Estimates, from a fitted model

Columns: ML-estimated elastic constant C44 [GPa]; ML-estimated enthalpy of formation [eV/atom]
YB$_{2}$Ni$_{2}$N: 81 -0.78
intermetallic Ti$_{0.4}$Nb$_{0.6}$: 21.9 -0.03
K4NaCl5: 7.3 -2.24
Tb$_{3}$Ni$_{29}$Si$_{4}$B$_{10}$: 93 -0.47
Ba$_{0.01}$Mg$_{0.01}$Mn$_{0.931}$Co$_{0.049}$CO$_{3}$: 41.3 -1.84
intermetallic Al$_{0.8}$Co$_{5.372}$Au$_{0.948}$W$_{0.88}$: 120 -0.09
Na$_{2}$Be$_{3}$P$_{2}$O$_{9}$: 54 -2.81
In$_{2}$GeMo$_{5}$ (I4/mcm): 84 -0.02
Zn$_{2}$CO$_{4}$: 27.0 -1.74
Ti$_{3}$N$_{4}$ (titanium nitride) (P6$_{3}$/m): 140 -1.54
KCsCl$_{2}$ (potassium cesium chloride): 5.3 -2.28
intermetallic Sc$_{0.6}$Co$_{0.4}$: 24.9 -0.32
BaH$_{2}$Cl$_{2}$: 9.9 -1.67
Ca$_{0.7}$Mg$_{0.3}$S (calcium magnesium sulfide): 45.1 -2.25
Zr$_{2}$Al$_{2}$Se$_{2}$PdO$_{13}$: 48.2 -2.31
SSb (Fm$\bar{3}$m): 20.8 -0.23
Mo0.38B0.62: 209 -0.50
Dy$_{3}$Ga$_{2}$SiO$_{3}$: 55 -2.35
NaH$_{0.53}$F$_{0.47}$: 22.8 -1.53
intermetallic NdMnAl$_{4}$: 67 -0.41
EuI$_{3}$ (europium iodide): 7.2 -1.50
Sn(WO$_{4}$)$_{2}$ (P2$_{1}$3): 27.7 -2.11
intermetallic Ti$_{0.68}$V$_{0.32}$: 37.6 -0.01
NbOsTa: 109 -0.32
intermetallic Fe$_{0.41}$Mn$_{0.59}$: 121 -0.03
Hf$_{5}$Si$_{3}$ (hafnium silicide): 102 -0.85
intermetallic Mn$_{2.6}$Sn$_{0.4}$La$_{0.6}$: 48.8 -0.22
PbMg$_{0.1}$Nb$_{0.9}$O$_{3}$ (lead magnesium niobium oxide): 51 -2.29
Ba$_{3}$Al$_{2}$ClF$_{11}$: 27.1 -4.01
intermetallic Ce$_{0.62}$Y$_{0.38}$: 20.5 -0.07
Ba0.4Sr0.6IF: 19.3 -3.14
CdBr (cadmium bromide): 8.2 -0.80